| crystal | space group | theory | R at the reflectance dip [%] |
|---|---|---|---|
| AgPd3 | Pm-3m | ML-r2SCAN | 55 |
| Zn7GaAl4 | P-3m1 | ML-r2SCAN | 81 |
| SrMg3Ni2 | Pmc2_1, no. 26 | ML-r2SCAN | 60 |
| MgCoIr2 | P4/mmm, no. 123 | ML-r2SCAN | 60 |
| AlIn3 | R-3m | ML-r2SCAN | 81 |
| Zn2AuIn | Pmmn, no. 59 | ML-r2SCAN | 73 |
| ZrTi2Ni | P4/mmm, no. 123 | ML-r2SCAN | 50 |
| Ca2CoZr | P4mm, no. 99 | ML-r2SCAN | 46 |
| Al2CoSe | R3m, no. 160 | ML-r2SCAN | 33 |
| Tm2Zr4NiPt | P4/mmm, no. 123 | ML-r2SCAN | 48 |
| LaPt2Cr10 | Cmcm, no. 63 | ML-r2SCAN | 50 |
| Zr4MnBi2 | I4/mcm, no. 140 | ML-r2SCAN | 43 |
| Ni21Zn2B20 | I4/mmm, no. 139 | ML-r2SCAN | 41 |
| Y5Ti5Al2Te4Se4 | P-4m2, no. 115 | ML-r2SCAN+rVV10 | 32 |
| Pd3Y4 | Fd-3m | ML-r2SCAN | 32 |
| La2ZnPt3In4 | P-4m2, no. 115 | ML-r2SCAN | 39 |
| Ti4In3Zn | Pmn21 | ML-r2SCAN | 44 |
| Ga2Ag3Te20Pd5 | P2/m | ML-r2SCAN | 54 |
| KTi2O4 | Pnma, no. 62 | ML-r2SCAN+U | 7 |
| BaTiSi2Ni6As | Imm2, no. 44 | ML-r2SCAN | 45 |
| Ni21Te2B20 | I4/mmm, no. 139 | ML-r2SCAN | 43 |
| LaInPt4 | F-43m | ML-r2SCAN | 51 |
| Zr6Nb10Mo8Pt15Rh5 | C2, no. 5 | ML-r2SCAN | 55 |
| Ca2Zn11PRu2Rh6 | Cmcm, no. 63 | ML-r2SCAN | 50 |
| Zr6Zn5Sn | Immm, no. 71 | ML-r2SCAN | 47 |
| ZnAuInSe3 | Cm, no. 8 | ML-r2SCAN+rVV10 | 24 |
| Cu4MgO3 | P2_1/m, no. 11 | ML-r2SCAN | 25 |
| CaMg4Ge2 | P4_2/mnm, no. 136 | ML-r2SCAN | 53 |
| Mg2Ru2P | Pma2, no. 28 | ML-r2SCAN | 42 |
| MnRhTi | Ima2, no. 46 | ML-r2SCAN | 52 |
| Rh3WMn2 | P4/mmm, no. 123 | ML-r2SCAN | 57 |
| Pd5Sb | Cmmm | ML-r2SCAN | 55 |